Estimated by a model fitted to DFT

Calculations on Cmc21 Si2N2O(100) on Fdd2 PdF4(100) with ML-estimated r2SCAN+rVV10 yield an ideal work of separation of 3.31 J/m^2.